Estimates, from a fitted model

# ML-estimated band gap [electron-volts]
CeO8SV2 (No. 141): 2.19
SrCu2.55Pb0.45Ti4O12: 1.67
MgMoSe6Sr2: 1.10
Bi2O9Sr3W: 2.83
KSrSc0.5Pr0.5S3: 3.17
GeInLiTe4: 1.08
MnBi0.36Sb1.64Te4: 0.16
Mg3Sb4Tm2: 0.65
Ga2F0.15O2.85: 5.08
HfPbSe3: 0.91
CsGe2O7Ta: 4.63
Zn2As3C (Cmc21): 1.19
Al0.95Ga0.05N: 5.88
Zn1.48Sn0.52N2: 1.42
Ca0.87Sn0.13S: 3.15
GaO6WY: 3.85
GaNb3.4Ta0.6S8: 0.07
KScSe2: 2.43
B3.6Al0.4Ga: 1.51
AsN6VZn4: 2.34
O2RbTb: 5.03
Ca5P2.56Sb5.44: 0.90
Cu0.09Ag0.91InTe2: 0.97
Ce4S9Sr3: 2.22